Machine-learned estimates follow: all values approximate what the named method would give, and none is a calculation or measurement. Some random noise has been added.

Next is Ga at a site normally held by Si at the interface of Si(001) with an overlayer of PtGe (remark: an idealized interface), where surrogate r2SCAN puts the segregation energy (best interface site versus semiconductor bulk, negative values favour pile-up) at -1.1 eV.
The entry for Sc on Ge(111) with one vanadium atom in an interstitial position at the interface (remark: an idealized interface) records the surrogate r2SCAN segregation energy (best interface site versus semiconductor bulk, negative values favour pile-up) as about -2.4 eV.
The dopant segregation energy that surrogate r2SCAN assigns to the C interstitial at an interface site in the amorphous HfO2/Si(001) stack (remark: an idealized interface; a learned potential made the glass) is -0.1 eV.
The segregation energy (best interface site versus semiconductor bulk, negative values favour pile-up) obtained with surrogate r2SCAN for C substituting for Si located at the Si(110)/Rh2Si boundary (remark: an idealized interface) is -0.3 eV.
This section concerns substitutional Be at the boundary between Si(111) and a film of YGa6 (remark: an idealized interface), whose segregation energy (final minus initial energy as the dopant leaves the semiconductor interior for the best interface site) in surrogate r2SCAN is -1.4 eV.
Question: For Be substituting for Si at an interface site in the HfRh/Si(111) stack (remark: an idealized interface), what is the segregation energy (energy change on moving the dopant from inside the semiconductor to its most stable interface site) in surrogate r2SCAN? Answer: -2.1 eV.
In the case of an interstitial Nb atom placed at the Ti3Pt5-on-Si(110) interface (remark: an idealized interface), the interfacial segregation energy (energy at the preferred interface site, taking the semiconductor interior as zero) from surrogate r2SCAN is -2.2 eV.
